Values estimated by a neural network for materials that may not exist (not calculations).

Q: What does ML-r²SCAN+rVV10 give for Cu3Au (111)/NiSi (111) (MnP type) (remark: this method failed a lab check)?
A: The reversible work per unit area to separate the interface into two free surfaces is 2.84 J m-2.

Q: What does ML-r²SCAN+rVV10 give for Ir (111)/VSi-terminated V3Si (001) (A15 type) (remark: this method failed a lab check)?
A: The reversible work per unit area to separate the interface into two free surfaces is 5.37 J m-2.

Task: estimate the ML-r²SCAN+rVV10 result for Ir(111) on Sn-ended SrSnO3(010) (orthorhombic perovskite structure) (remark: this method failed a lab check).
Answer: reversible work per unit area to separate the interface into two free surfaces 2.06 J m-2

Q: What does ML-r²SCAN+rVV10 give for CuAu (101)/Al-terminated Nb2AlC (0001) (211 MAX type) (remark: this method failed a lab check)?
A: The reversible work per unit area to separate the interface into two free surfaces is 3.26 J m-2.